Estimates, from a fitted model

Table. ML-estimated energy gap [electron-volts].
V8Nb3P4I14: 1.04
LiPrS4Ge: 3.02
CdICl: 4.20
Si0.2Pb0.8O2: 1.88
BiLaO3: 2.70
CCa4Ga2H22O20: 6.04
GaN0.9999C0.0001: 3.37
Ga6GeZn3S14: 3.22
Rb0.4Ag0.6ErS2: 2.54
InAgGeO4: 2.77
Sn0.1Ge0.9S (Pnma, #62): 1.51
TiAg2C3O9: 2.88
ZrRbPO5: 5.32
KTb1.8Bi0.2CuS4: 1.79
Ba0.8Sr0.2Y2PdO5: 2.50
Sn3Zn3PbSr3S13: 2.44
Bi2ZnCs4Cl12: 3.22
TiCo0.3Ni0.7O3: 2.27
BiHgSe2I: 1.43
Na4MgGe2S6: 3.14
Sn3P0.98As0.02O5F: 3.57
RbScS2O6 (P63mc, #186): 5.50
LaH4I3O11: 4.25
Sb2Te2.78Se0.22: 0.33